Q: What does ML-HSE give for the potassium yttrium silver oxide KY2AgO4 (space group P-3m1, #164)?
A: The predicted least direct gap is 4.6 eV.